At the ML-r²SCAN on a learned potential's paths level, In migration by the vacancy mechanism in InBO3 (P63/mmc) (charge: 3, path: the easiest) shows a migration barrier of 2.4 eV.
At the ML-r²SCAN on a learned potential's paths level, Ti migration by the interstitial mechanism in Ti3Sn (Pm-3n) (path: the easiest) shows a migration barrier of 0.2 eV.
At the ML-r²SCAN on a learned potential's paths level, Sc diffusion via vacancies in ScNbP (P-62m) (path: the easiest) shows a migration barrier of 1.7 eV.
According to ML-r²SCAN on a learned potential's paths, Sr diffusion via vacancies in Sr₂Ti₇O₁₆ (R-3) (ion charge: 2, path: the easiest) has a migration barrier of 1.3 eV.
At the ML-r²SCAN+rVV10 on a learned potential's paths level, interstitial Ge (Geᵢ) diffusion in SrGe₂B₂O₈ (Pnma) (ion charge: 2, path: the easiest) shows a migration barrier of 0.9 eV.
According to ML-HSE06 on a learned potential's paths, P migration by the vacancy mechanism in BaFe2(PO4)2 (P3121) (charge: 2, path: the easiest) has a migration barrier of 2.1 eV.
According to ML-r²SCAN on a learned potential's paths, Pt diffusion via vacancies in Mg₂PdPt (I4mm) (path: the easiest) has a migration barrier of 2.0 eV.
According to ML-HSE06 on a learned potential's paths, W migration by the vacancy mechanism in LaGaWO6 (P63/m) (charge: 2, path: the easiest) has a migration barrier of 2.4 eV.
According to ML-HSE06 on a learned potential's paths, Sr diffusion via vacancies in Sr₆Sn₅O₁₅ (P-6m2) (ion charge: 2, path: the easiest) has a migration barrier of 1.5 eV.
According to ML-r²SCAN on a learned potential's paths, As diffusion via vacancies in AsTe (P6₃/mmc) (path: the easiest) has a migration barrier of 0.8 eV.
At the ML-r²SCAN on a learned potential's paths level, B diffusion via vacancies in ZrB₂ (P6/mmm) (path: the easiest) shows a migration barrier of 2.0 eV.
According to ML-r²SCAN+rVV10 on a learned potential's paths, Cs migration by the vacancy mechanism in Cs8Ta3Mn4NbS16 (P-1) (charge: 1, path: the easiest) has a migration barrier of 0.6 eV.
At the ML-r²SCAN on a learned potential's paths level, Bi diffusion via vacancies in Mg₂₁Bi₁₆Sb₃ (Pbcm) (ion charge: 2, path: the easiest) shows a migration barrier of 0.8 eV.
At the ML-r²SCAN on a learned potential's paths level, Ge diffusion via vacancies in LaGe (Cmcm) (path: the easiest) shows a migration barrier of 0.9 eV.
At the ML-r²SCAN on a learned potential's paths level, O diffusion via vacancies in Bi₂WO₆ (P2/c) (ion charge: -2, path: the easiest) shows a migration barrier of 0.7 eV.
At the ML-r²SCAN on a learned potential's paths level, interstitial Sr (Srᵢ) diffusion in Sr₃GeO (Pm-3m) (ion charge: 2, path: the easiest) shows a migration barrier of 0.2 eV.
At the ML-r²SCAN on a learned potential's paths level, interstitial O (Oᵢ) diffusion in Na₄Ca₂Si₃Sn₂P₂O₁₉ (R-3c) (path: the easiest) shows a migration barrier of 1.1 eV.
According to ML-HSE06 on a learned potential's paths, interstitial Hg (Hgᵢ) diffusion in Hg₂CdO₃ (Fdd2) (ion charge: 2, path: the easiest) has a migration barrier of 0.2 eV.
At the ML-HSE06 on a learned potential's paths level, Pd migration by the interstitial mechanism in PdSe (P42/m) (charge: 2, path: the easiest) shows a migration barrier of 0.6 eV.
According to ML-r²SCAN on a learned potential's paths, Si diffusion via vacancies in Nb₂ZrSi₂ (P4/mnc) (path: the easiest) has a migration barrier of 1.6 eV.
According to ML-r²SCAN on a learned potential's paths, Ag migration by the vacancy mechanism in BaSr2Ag4 (Immm) (path: the easiest) has a migration barrier of 0.6 eV.
According to ML-r²SCAN on a learned potential's paths, Th diffusion via vacancies in Th₂N (Pbcn) (path: the easiest) has a migration barrier of 0.9 eV.
According to ML-HSE06 on a learned potential's paths, interstitial Sb (Sbᵢ) diffusion in In₂SbSe₅ (P2₁/c) (ion charge: 2, path: the easiest) has a migration barrier of 0.6 eV.
At the ML-HSE06 on a learned potential's paths level, Te diffusion via vacancies in Sc₄GeTe₄ (C2/m) (ion charge: 2, path: the easiest) shows a migration barrier of 1.8 eV.
At the ML-r²SCAN+U on a learned potential's paths level, O diffusion via vacancies in Ni₉O₁₃ (P6₁22) (ion charge: 2, path: the easiest) shows a migration barrier of 1.6 eV.
According to ML-HSE06 on a learned potential's paths, Te diffusion via vacancies in Sr₂CdTeO₆ (Fm-3m) (ion charge: 1, path: the easiest) has a migration barrier of 2.5 eV.
According to ML-r²SCAN on a learned potential's paths, Ni diffusion via vacancies in Ni₂As (Pnma) (path: the easiest) has a migration barrier of 0.8 eV.
According to ML-r²SCAN+U on a learned potential's paths, Ba diffusion via vacancies in BaV₁₃Si₂O₂₅ (P-1) (ion charge: 2, path: the easiest) has a migration barrier of 2.4 eV.
At the ML-HSE06 on a learned potential's paths level, interstitial Ra (Raᵢ) diffusion in Ra₅MgO₆ (C2/m) (ion charge: 2, path: the easiest) shows a migration barrier of 0.4 eV.
According to ML-r²SCAN+rVV10 on a learned potential's paths, S diffusion via vacancies in MnS₂ (P6₃/mmc) (ion charge: -2, path: the easiest) has a migration barrier of 1.4 eV.
At the ML-r²SCAN on a learned potential's paths level, Pd diffusion via vacancies in Sr₂Zr₃Co₂P₄Pd₇ (Cm) (path: the easiest) shows a migration barrier of 1.2 eV.
At the ML-r²SCAN on a learned potential's paths level, Sr migration by the interstitial mechanism in Sr3BiN (Pm-3m) (charge: 2, path: the easiest) shows a migration barrier of 0.4 eV.